Surrogate-model predictions

ML-estimated HSE06 hybrid DFT gives an arsenic–iodine defect pair (As_{O}–I_{O}) in ferroelectric orthorhombic HfO2 an Eb for neutral pair from neutral constituents (positive means attraction) of 3.46 eV.